(001) Ta4Nb2ZnGa7Ge4 surface (P1) by ML-LDA => surface formation energy 1.68 J/m²
(331) fcc silver surface by ML-r²SCAN => surface formation energy 1.06 J/m²
(0001) TlYS2 surface (R-3m) by ML-r²SCAN+D4 => surface formation energy 0.24 J/m²
(021) AgCd15O8Te8 surface (C2) by ML-r²SCAN => surface formation energy 0.39 J/m²
(100) GaSnSbO6 surface (P42nm) by ML-r²SCAN => surface formation energy 1.42 J/m²
(111) Sr2AlAsO6 surface (Fm-3m) by ML-r²SCAN => surface formation energy 1.54 J/m²
(20-1) phosphorus pentaselenide surface (C2) by ML-r²SCAN+rVV10 => surface formation energy 0.18 J/m²
(001) BiAlSCl4 surface (I-4) by ML-r²SCAN => surface formation energy 0.10 J/m²
(101) LaMn3Cr9 surface (C2/m) by ML-r²SCAN => surface formation energy 1.75 J/m²
Cs3CdBr5 (I4/mcm), (101) surface by ML-r²SCAN+rVV10 => surface formation energy 0.25 J/m²
SrGa2SnN4 (Pc), (210) surface by ML-r²SCAN => surface formation energy 1.30 J/m²
(221) Y3AcAu4Sn4 surface (P-43m) by ML-r²SCAN+rVV10 => surface formation energy 1.36 J/m²